# Estimates from a network trained on simulations for real and hypothetical materials (not first-principles results)

Formula	Space group	System	Method	Remark	Result
film of Pd2Ge(10-10) on AlTaO4(010)	-	-	ML-r²SCAN+rVV10 with HSE06 band edges	this method failed a lab check	n-type barrier height 1.5 eV
Be2CON2(001)	Pmn21	from the bulk band edges	ML-HSE	-	ionization potential (IP) 7.1 eV
Er2CuGe4O12(1-21)	P-1	from the bulk band edges	ML-HSE	4f levels left out	ionization potential (IP) 8.5 eV
glassy Zn37Ge8.7O54.3	-	-	ML-r²SCAN+rVV10	a learned potential made the glass	energy of formation ΔE_f -1.6 eV/atom
trigonal Si3N4(10-10) with a Rh2P(110) overlayer	-	-	ML-r²SCAN+rVV10	this method failed a lab check	work of separation W_sep 2.2 J/m²
CaAuScS3	Cmcm	temperature: 300	ML-r²SCAN+rVV10	-	average lattice thermal conductivity κ_L at room temperature without isotope scattering (Boltzmann transport equation, r2SCAN) 1.4 W/mK
glassy MoSbTe (atomic ratio Mo:Sb:Te = 18:49:33)	-	-	ML-r²SCAN+rVV10	a learned potential made the glass	modulus of elasticity in tension 34 GPa
ScCrMn	Imma	-	ML-r²SCAN	-	plasma frequency 2.5 eV
glassy YB (atomic ratio Y:B = 11:89)	-	-	ML-r²SCAN	a learned potential made the glass	mass density 4.6 g/cm³
BaEuAsI	R3m	-	ML-r²SCAN+rVV10	-	heat of formation -1.7 eV/atom
UFe2Ge2	I4/mmm	-	ML-r²SCAN	-	resistivity ρ at 300 K 35 uOhm cm
AcGaO3	R-3c	-	ML-r²SCANh	-	ε(0) 28
Sc3Ga5O12	Ia-3d	-	ML-HSE06+D3	-	electronic dielectric constant 3.9
VBe(SO4)2·H2O	P21/c	-	ML-HSE	-	predicted energy band gap 4.4 eV
SrF2(111) with a Ti3AlN(110) overlayer, lattice match 2	-	-	ML-r²SCAN+rVV10	this method failed a lab check	work of separation W_sep 1.1 J/m²
GaIn2P3	Cc	V_P⁰ center, P-rich growth conditions	ML-r²SCAN	-	E_f 2.9 eV